A fitted model's guesses for real and hypothetical materials (not calculations):

| Formula | Space group | Case | Method | Remark | Result |
|---|---|---|---|---|---|
| BaYMn6Cu6 | Immm | - | ML-DFT-r2SCAN | - | shear modulus 36.4 GPa |
| Li5Sc2Fe3Si10O30 | C2/c | - | ML-r2SCAN+U | - | mean electron effective mass 47 electron masses |
| ordered GaSb0.25As0.75 | P-43m | Si dopant on an As site, at the chemical potential limit most favorable to the defect | ML-r2SCAN+rVV10 with HSE06 band edges | further charges may be stable | formation energy with Fermi level in mid gap 0.34 eV |
| amorphous SiO2/HfO2 with an oxide layer of 75% Te and 25% Sn | - | - | ML-DFT-r2SCAN | a learned potential made the glass; this method failed a lab check; the HfO2 is largely crystalline | threshold shift -0.653 V |